Values estimated by a neural network for known or invented materials (not first-principles results):

With ML-r²SCAN+rVV10, we obtain for the (110) surface of P4S6 (P21/c) a surface energy per unit area of 0.18 J/m².